Machine-learning estimates, not calculations

ML-predicted hybrid DFT (HSE06) predicts that the Lu_Hf–Mg_Hf center in m-hafnia has a binding energy (positive if they attract) (Lu_Hf(0) + Mg_Hf(+1) → Lu_Hf–Mg_Hf(+1)) of 0.76 eV. estimated hybrid DFT (HSE06) predicts that Sb on C's site next to vanadium (V, which isn't a vacancy) on Si's site in 4H-SiC [P63mc] has a binding energy (positive if they attract) (Sb_C(+1) + vanadium_Si(0) → Sb_C–vanadium_Si(+1)) of 0.9 eV.